Surrogate-model predictions

nickel germanide (001) deposited on tellurium trioxide (01-12) was studied in estimated r²SCAN+rVV10 (remark: this method failed a lab check: work of separation), where its W_sep equals 2.79 J/m². ScPt(110) deposited on YZn(110) was studied in estimated r²SCAN+rVV10, where its W_sep equals 2.33 J/m². Within estimated r²SCAN+rVV10, strontium(111)/Si-terminated titanium silicon carbide (0001) (312 MAX structure) (remark: this method has passed no lab check, and failed one on pairs that react) is found to have a W_sep of 2.26 J/m². Within estimated r²SCAN+rVV10, Cmcm CaAg(001) on Pnma IrGe(011) is found to have a W_sep of 2.43 J/m². Within estimated r²SCAN+rVV10, iron(110) deposited on calcium zirconate (001) (remark: this method failed a lab check: work of separation) is found to have a W_sep of 1.73 J/m². Within estimated r²SCAN+rVV10, molybdenum phosphide (10-10) deposited on LaMg3(111) is found to have a W_sep of 2.95 J/m². ThGe(100) deposited on cesium auride (110) was studied in estimated r²SCAN+rVV10 (remark: this method failed a lab check: work of separation), where its W_sep equals 0.88 J/m². lead selenide (100) deposited on cubic strontium zirconate (100) was studied in estimated r²SCAN+rVV10, where its W_sep equals 1.19 J/m².